Approximate values from a learned model (not first-principles results)

molybdenum monoboride (space group C2) | ML-r²SCAN | K0: 322 GPa
a-HfO2–BeV interface | ML-r²SCAN (remark: a learned potential made the glass; this method failed a lab check) | WF_eff: 3.7 eV
VZn3/β-Ga2O3(100) Schottky contact | ML-r²SCAN with HSE06 band edges (remark: this method failed a lab check) | electron barrier height: 0.5 eV
ScAg2Ni (space group P2/m), (31-1) face | ML-r²SCAN | surface formation energy: 1.3 J m-2
BiCoTeO6 (space group P-31c), Bi vacancy (V_Bi) diffusion, ion charge: 3, path: the easiest | ML-r²SCAN+U on a learned potential's paths | migration barrier: 3.0 eV
AgCoO2 (space group R-3m), (01-12) surface, from the bulk band edges | ML-HSE06 | ionisation energy: 6.2 eV
MgCdS2 (space group Pmn21), Cd on Mg's site, in the growth that favours it most | ML-r²SCAN+rVV10 with HSE06 band edges (remark: further charges may be stable) | midgap formation energy: 0.0 eV
Bi24AuAc7S48 (space group P1), (010) face | ML-r²SCAN+rVV10 | surface formation energy: 0.5 J m-2
Fr3Na2SbH2F23 (space group P2_1/c) | ML-r²SCAN | average electron effective mass: 29 mₑ
Rb5AgP2 (space group P63/mmc) | ML-r²SCAN+rVV10 | hole effective mass mp*: 2.7 mₑ
CrTiV2N4 (space group Pmm2) | ML-r²SCAN | K0: 309 GPa
cubic Ar(110) on top of rhombohedral LaAlO3(01-12) | ML-r²SCAN+rVV10 (remark: this method failed a lab check) | work of separation W_sep: 0.2 J m-2